Estimates, from a fitted model

Columns: ML-estimated lattice thermal conductivity [W/(m K)]; ML-estimated formation enthalpy [eV per atom]; ML-estimated atomic volume Ω [Å³]; ML-estimated melting point [kelvins]
Ge0.99Sn0.02Te 1.7 -0.22 27.4 864
FeSbMo 6.1 -0.06 16.44 1526
Al₃Os 5.5 -0.48 15.64 1753
Nb0.85CoSb0.98Pt0.02 4.3 -0.35 17.61 1659
Rb2Ni3Te4 1.4 -0.54 28.9 1102
CuHf₅Sb₃ 4.0 -0.62 20.2 2034
La0.91Ru4Sb11.95Ga0.02 1.8 -0.35 23.5 1417
Ti₀.₈Zr₀.₂S 12 -1.56 15.77 2073
Ba₄Co₂S₆SiTe₂ 1.0 -1.55 27.1 1505
NiSb6Os 2.6 -0.18 23.6 1108
CrSnS3 2.6 -0.72 20.1 1199
SbBi₃GeSe₇ 0.61 -0.31 27.0 904
Eu₂CdSb₂ 0.55 -0.97 31.0 1366
LiIn0.02Zn0.98 3.8 -0.23 15.00 769
Nb₀.₈Co₀.₈₅Ni₀.₁₅Sb 3.1 -0.36 17.62 1533
RbInSe3 0.72 -0.82 31.4 855
Ca0.98Fe3.8Sb12.08S0.2 1.5 -0.20 22.5 1117
LuTeNi 3.7 -0.86 21.3 1682
NiGe2C 9 0.12 13.20 1066
KSe (P6₃/mmc, #194) 0.72 -1.11 35.1 881
Ag₃GeP₇ 1.7 -0.09 19.36 1039
K₇Cu₃₆Te₂₂ 0.56 -0.32 21.9 1072
Ta₀.₈₁Co₀.₉₆SbRh₀.₀₄ 2.8 -0.32 17.72 1621
Ca₀.₉₈Fe₃.₈₅Ni₀.₁₅Sb₁₂.₀₈ 1.5 -0.19 22.4 1108